ML estimates for known or invented materials (not first-principles results).

When amorphous Ge35Se65 is calculated with ML-r²SCAN+rVV10 (remark: a learned potential made the glass), the modulus of elasticity in tension is 17 GPa. When Lu₅Tl₃Ga₄Cu₃ in P3̄m1 is calculated with ML-r2SCAN, the ω_p is 3.2 eV.